Surrogate-model predictions

We ran ML-predicted r2SCAN+rVV10 on I41/amd Sn(101) on Pbam Pb3O4(110) (remark: this method failed a lab check: work of separation) and found that its work of interfacial separation is 0.7 J/m².